# Predictions of a model fitted to DFT for possibly hypothetical materials (not first-principles results)

compound; symmetry; method; SOC-induced spin-splitting parameter α (conduction band) [eV Å]
Mg2InPN4; I41/amd; ML-r2SCAN + SOC; 0.0000
AuBr₂ClCs; No. 139; ML-r2SCAN + SOC; 0.0000
MgInBTeSe3; P1; ML-r2SCAN + SOC; 0.1988
Cs₃S₁₂Se₈Sn₃Zr₂; No. 59; ML-r2SCAN + SOC; 0.0000
AgO₂Tl; No. 194; ML-r2SCAN + SOC; 0.0000
C₈H₁₃SeO₃; No. 2; ML-r2SCAN + SOC; 0.0000
As₂B₂Br₄Cl₆P₂; No. 64; ML-r2SCAN + SOC; 0.0000
RbAgCeCl6; P-31c; ML-r2SCAN + SOC; 0.0000
CClN₃Sc₂; No. 2; ML-r2SCAN + SOC; 0.0000
KO₉P₃Zn; No. 146; ML-r2SCAN + SOC; 0.0557
Na₃Ta₂Te₈Y; No. 2; ML-r2SCAN + SOC; 0.0000
BiO₄Ta; No. 4; ML-r2SCAN + SOC; 0.7967
As₄O₉; No. 167; ML-r2SCAN + SOC; 0.0000
BO₆Sc₃; No. 148; ML-r2SCAN + SOC; 0.0000
BaCuH₄K; No. 11; ML-r2SCAN + SOC; 0.0000
Rb4TeS; P4/mmm; ML-r2SCAN + SOC; 0.0000
CuF₄K₃; No. 121; ML-r2SCAN + SOC; 0.0617
S₅Se₄; No. 11; ML-r2SCAN + SOC; 0.0000
Ca₃Te₆Y₂; No. 166; ML-r2SCAN + SOC; 0.0000
Cs3Rb9Na8Ag4Sb8; P-1; ML-r2SCAN + SOC; 0.0000
FMoO₄Tb; No. 14; ML-r2SCAN + SOC; 0.0000
orthorhombic F₃Gd; -; ML-r2SCAN + SOC; 0.0000
FOSb; No. 14; ML-r2SCAN + SOC; 0.0000
As₈Mg₁₅N₂₄Sn; No. 1; ML-r2SCAN + SOC; 0.0589